Machine-learning estimates, not calculations

rutile TiO2, Cu_{i} migration, q = +3 by estimated r2SCAN meta-GGA -> migration barrier 0.39 eV